* GaN(0001) covered by TiRe: ML-DFT-r2SCAN interface energy per unit area 1.23 J m⁻²
* HfO2 with a Tl metal gate, with 4.5 interfacial O atoms per nm²: ML-DFT-r2SCAN (remark: a learned potential made the glass) unrelaxed Wad 2.32 J m⁻²
* a-Nb2O5–In2O3–Ga2O3 (61 mol% Nb2O5, 28 mol% In2O3, 11 mol% Ga2O3): ML-r2SCAN+rVV10 (remark: a learned potential made the glass) density (d) 5.08 g/cc
* Al0.125Ga0.875As/Si0.28125Ge0.71875 on GaAs(001): ML-HSE06+SOC (remark: this method failed a lab check) ΔEc (Si0.28125Ge0.71875 relative to Al0.125Ga0.875As) -0.09 eV
* X2 oxyorthosilicate-structured Y2SiO5(001) covered by Fe(110): ML-r2SCAN+rVV10 with HSE06 band edges n-type Schottky barrier height 2.91 eV
* ZnCo2Cr3O8 (Cm): ML-DFT-HSE06 estimated band gap Eg 3.22 eV
* Rb2PdTe2(112) surface (Immm, No. 71): ML-r2SCAN+rVV10 surface energy σ 0.43 J m⁻²
* a-SnO2–Al2O3–In2O3 (66.7 mol% SnO2, 19.3 mol% Al2O3, 14 mol% In2O3): ML-r2SCAN+rVV10 (remark: a learned potential made the glass) Young's modulus E 134 GPa